ML-PBEsol+U predicts that CuF4Sr [I4/mcm] (remark: without LO-TO splitting) has a highest-frequency Γ mode without LO–TO splitting of 491 1/cm.